Properties predicted by machine learning for possibly hypothetical materials (not first-principles results)

formula; theory; interfacial energy per unit area (γ_int) [J/m^2]
InBi on CdTe(110); ML-r2SCAN meta-GGA; 0.2